{"formula": "lanthanum mercury aluminum sulfide (La3HgAlS7)", "sg": "P63, #173", "case": "Co substitutional on Hg (Co_{Hg}), in the growth limit that most favours this defect", "xc": "ML-r2SCAN with HSE06 band edges", "remark": "further charges may be stable", "formation energy with Fermi level in mid gap [eV]": 0.26}
{"formula": "silicon disulfide", "sg": "P-3m1, #164", "case": "Fe substitutional on Si (Fe_{Si})", "xc": "an ML model of the study of a defect (r2SCAN+rVV10, against HSE06's band edges)", "remark": "further charges may be stable", "defect's formation energy in mid-gap, under the growth that favours it [eV]": 0.67}
{"formula": "barium hafnium sulfide (Ba2HfS4)", "sg": "P21/m, #11", "case": "Hf interstitial (Hf_{i}), in the growth limit that most favours this defect", "xc": "ML-r2SCAN+rVV10 with HSE06 band edges", "remark": "further charges may be stable", "formation energy with Fermi level in mid gap [eV]": 2.32}
{"formula": "AgGaTeSe", "sg": "I212121", "case": "interstitial Ni", "xc": "an ML model of the study of a defect (r2SCAN+rVV10, against HSE06's band edges)", "remark": "further charges may be stable", "defect's formation energy in mid-gap, under the growth that favours it [eV]": 1.46}